Surrogate-model predictions for possibly hypothetical materials:

With ML-HSE06 + spin-orbit coupling, we obtain for the In0.25Al0.75As0.8125Sb0.1875/InGaAs (In content 87.5%) interface grown on GaAs(001) (remark: this method failed a lab check) an electron barrier from the first layer into the second of -0.77 eV. With ML-r²SCAN, we obtain for V(O)⁰ in Cu2PO4 (space group I41/amd) (O-rich) a defect formation energy of 3.53 eV.